Estimates for ideal, clean interfaces

formula	theory	remark	result
film of cubic HoTl (100) on rhombohedral CuRhO2 (01-12)	ML-r2SCAN+rVV10	this method failed a lab check: work of separation	work of interfacial separation 3.86 J/m^2
film of antifluorite Mg2Si (110) on half-Heusler TmNiSb (110)	ML-r2SCAN+rVV10	-	work of interfacial separation 2.14 J/m^2
film of CaFe2O4-type SrY2O4 (001) on orthorhombic ScAlN2 (110) [wurtzite (10-10)]	ML-r2SCAN+rVV10	-	work of interfacial separation 1.87 J/m^2
Mg (0001)/C (001) (diamond type) stack	ML-r2SCAN+rVV10	this method failed its lab check	work of separation (WoS) 2.37 J/m^2
I-43d Cu15Si4(100) on Pm-3m Ca3BiN(100)	ML-r2SCAN+rVV10	this method failed a lab check: work of separation	work of interfacial separation 1.71 J/m^2
Os(0001) on PtCoO2(11−20) (delafossite structure)	ML-r2SCAN+rVV10	this method has passed no lab check, and failed one on pairs that react	work of separation (WoS) 3.04 J/m^2
P42/mnm RuO2(101) on I-42d CdGeAs2(110)	ML-r2SCAN+rVV10	this method failed a lab check: work of separation	work of interfacial separation 1.12 J/m^2
film of orthorhombic V3B4 (001) on hexagonal GaN (10-10)	ML-r2SCAN+rVV10	this method failed a lab check: work of separation	work of interfacial separation 2.74 J/m^2
film of bcc Li (100) on hexagonal MoSe2 (0001)	ML-r2SCAN+rVV10	this method failed a lab check: work of separation	work of interfacial separation 0.93 J/m^2
film of rhombohedral CdCN2 (01-12) on cubic PbSe (110)	ML-r2SCAN+rVV10	-	work of interfacial separation 0.49 J/m^2
film of hcp Er (0001) on hexagonal BN (0001)	ML-r2SCAN+rVV10	this method failed a lab check: work of separation	work of interfacial separation 0.74 J/m^2
film of B2 HoMg (100) on tetragonal Mo2B (001)	ML-r2SCAN+rVV10	-	work of interfacial separation 3.74 J/m^2
film of orthorhombic Y3Ge5 (010) on tetragonal SrGa4 (101)	ML-r2SCAN+rVV10	-	work of interfacial separation 1.48 J/m^2
P-6m2 MoP(10-11) on Fm-3m Ir(111)	ML-r2SCAN+rVV10	-	work of interfacial separation 4.56 J/m^2
film of orthorhombic Zr2Se (100) on hcp Er (10-10)	ML-r2SCAN+rVV10	-	work of interfacial separation 2.15 J/m^2
film of fcc Ni (100) on PbFCl-type CaHBr (001)	ML-r2SCAN+rVV10	this method failed a lab check: work of separation	work of interfacial separation 0.43 J/m^2